Estimates, from a fitted model

One useful number: Yb2Ge2S7 has an ML-estimated Poisson's ratio of 0.27.